Estimates from a network trained on simulations (not calculations):

We ran ML-r2SCAN, quasi-harmonic to first order on TaCrSi2 (Fm-3m) and found that its mean linear thermal expansion at 300 K by r2SCAN is 9.0 10⁻⁶/K.

We ran ML-r²SCAN on a dilute Mo solute in Nb (Im-3m) and found that its heat of solution from its element is -0.27 eV.